Rough figures, taken from calculations and perturbed at random

According to approximate HSE06, the nearest-neighbour configuration of Ca at a site normally held by Hf and Sr substituting for Hf in monoclinic HfO2 has a binding energy (positive if they attract) (Ca_Hf(-2) + Sr_Hf(-2) → Ca_Hf–Sr_Hf(-4)) of -0.5 eV. At the approximate HSE06 level, a complex of Ca substituting for Ga and Li at a Ga site in wurtzite GaN shows a binding energy associated with Ca_Ga(-1) + Li_Ga(-1) → Ca_Ga–Li_Ga(-2) of -0.3 eV.